Machine-learning estimates, not calculations

Formula & Theory & W_sep [J/m²] \\
\hline
cubic SrHg(110) on top of orthorhombic YSi(001) & ML-estimated r²SCAN+rVV10 & 1.33 \\
L12 NbIr3(111) on top of cubic ZrIr3(100) & ML-estimated r²SCAN+rVV10 & 5.44 \\